# Estimates from a network trained on simulations for known or invented materials (not first-principles results)

Formula & Theory & Remark & Hole barrier [eV] \\
\hline
RuB2(110) on a Ca4P2O(001) substrate & ML-r2SCAN+rVV10 with HSE06 band edges & this method failed a lab check & 1.31 \\
P63/mmc Ti(0001) on P-421m BaTe3(100) & ML-r2SCAN+rVV10 with HSE06 band edges & this method failed a lab check & 0.57 \\
Pm-3m YB6(110) on Cmc21 HfGeTe4(010) & ML-r2SCAN+rVV10 with HSE06 band edges & this method failed a lab check & 0.27 \\
V5Si3(110) on a ZnWO4(110) substrate & ML-r2SCAN+rVV10 with HSE06 band edges & this method failed a lab check & 3.92 \\
Ti3B4(001) on a Sb2Te3(0001) substrate & ML-r2SCAN+rVV10 with HSE06 band edges & this method failed a lab check & 0.44 \\
Ti2N(111) on a Bi2Te3(0001) substrate & ML-r2SCAN+rVV10 with HSE06 band edges & this method failed a lab check & 0.93 \\
AlB2(0001) on an Ar(111) substrate & ML-r2SCAN+rVV10 with HSE06 band edges & this method failed a lab check & 5.74 \\
Mo2N(001) on an Y2SiO5(20-1) substrate & ML-r2SCAN+rVV10 with HSE06 band edges & this method failed a lab check & 4.56 \\
NbIr3(110) on an InSbS3(001) substrate & ML-r2SCAN+rVV10 with HSE06 band edges & this method failed a lab check & 1.55 \\
Fm-3m TiN(100) on P-4m2 InGaSb2(100) [zincblende (110)] & ML-r2SCAN+rVV10 with HSE06 band edges & this method failed a lab check & -0.02 \\
Ni3Se2(10-11) on a Ca3SnO(110) substrate & ML-r2SCAN+rVV10 with HSE06 band edges & this method failed a lab check & -0.40 \\
Ccce AuSn4(010) on F-43m GaSb(110) & ML-r2SCAN+rVV10 with HSE06 band edges & this method failed a lab check & 0.02 \\
Nb3Sn(110) on a CaHI(001) substrate & ML-r2SCAN+rVV10 with HSE06 band edges & this method failed a lab check & 3.33 \\
P42/mnm IrO2(101) on P63/mmc MoP2(0001) & ML-r2SCAN+rVV10 with HSE06 band edges & this method failed a lab check & 0.44 \\
Pm-3m MgPd(100) on P-4m2 CdZnTe2(001) [zincblende (100)] & ML-r2SCAN+rVV10 with HSE06 band edges & this method failed a lab check & 0.86 \\
HfH2(101) on a triclinic HfZrO4(001) [baddeleyite (001)] substrate & ML-r2SCAN+rVV10 with HSE06 band edges & this method failed a lab check & 4.48 \\